Neural-network predictions for known or invented materials

[ML-r2SCAN with HSE06's shift] non-crystalline (Al₀.₅₂Sc₀.₄₈)₂O₃ (remark: a learned potential made the glass; this method failed a lab check): estimated Tauc-plot optical bandgap = 5.74 eV
[ML-r²SCAN] Ru₂VZn (space group P4/mmm), (103) surface: surface energy per unit area = 2.54 J/m2